# Machine-learning estimates for materials that may not exist (not simulated directly)

orthorhombic Tm2ZrO5 [Cmcm]
functional: ML-DFT (r2SCAN)
bulk modulus B0: 157 GPa

tetragonal Y4In2N [I4/mmm]
functional: ML-r2SCAN+rVV10
bulk modulus B0: 71 GPa

triclinic V3Fe3Sn4 [P-1]
functional: ML-DFT (r2SCAN)
bulk modulus B0: 88 GPa

rhombohedral cobaltous iodide [R3]
functional: ML-r2SCAN+rVV10
bulk modulus B0: 18.6 GPa

Hf4Zr4Sc4Al3In [Amm2]
functional: ML-DFT (r2SCAN)
bulk modulus B0: 92 GPa

trigonal Sr2MgSn6 [P-3m1]
functional: ML-DFT (r2SCAN)
bulk modulus B0: 40.9 GPa

Mn5Bi2Pd4Au2 [F-43m]
functional: ML-DFT (r2SCAN)
bulk modulus B0: 108 GPa

Sr3Mg18Al14Ga3Ag6 [Imm2]
functional: ML-DFT (r2SCAN)
bulk modulus B0: 58 GPa

tetragonal Sc2Pt4CuGe3 [P-4m2]
functional: ML-DFT (r2SCAN)
bulk modulus B0: 155 GPa

monoclinic Ni13Ga9 [C2/m]
functional: ML-DFT (r2SCAN)
bulk modulus B0: 180 GPa

tetragonal ZrRh4In3 [I4/mmm]
functional: ML-DFT (r2SCAN)
bulk modulus B0: 176 GPa

tetragonal SrCuSeF [P4/nmm]
functional: ML-r2SCAN+rVV10
bulk modulus B0: 69 GPa

Ca3Nd6In3Pt16Au8 [R3m]
functional: ML-DFT (r2SCAN)
bulk modulus B0: 131 GPa

cubic Ba2CdWO6 [Fm-3m]
functional: ML-DFT (r2SCAN)
bulk modulus B0: 136 GPa

trigonal Ta12NbNi3 [P-31m]
functional: ML-DFT (r2SCAN)
bulk modulus B0: 209 GPa

trigonal NiCeF6 [P321]
functional: ML-DFT (r2SCAN)
bulk modulus B0: 69 GPa

rhombohedral Mn3As6Pd2Rh [R-3m]
functional: ML-DFT (r2SCAN)
bulk modulus B0: 97 GPa

hexagonal Sc2Ti2PMo3 [P63/mmc]
functional: ML-DFT-PBEsol
bulk modulus B0: 149 GPa

hexagonal ordered CuSe0.5S0.5 [P63/mmc]
functional: ML-r2SCAN+rVV10
bulk modulus B0: 80 GPa

trigonal NdLuF6 [P321]
functional: ML-DFT (r2SCAN)
bulk modulus B0: 114 GPa

orthorhombic LiFe2Y3O8 [Fdd2]
functional: ML-r2SCAN+U
bulk modulus B0: 134 GPa

monoclinic Y2Cu6Si [C2/m]
functional: ML-DFT (r2SCAN)
bulk modulus B0: 113 GPa

orthorhombic Ti3MoGe4 [Pcca]
functional: ML-DFT (r2SCAN)
bulk modulus B0: 147 GPa

orthorhombic Sr2CaGe3O9 [Pbca]
functional: ML-DFT (r2SCAN)
bulk modulus B0: 76 GPa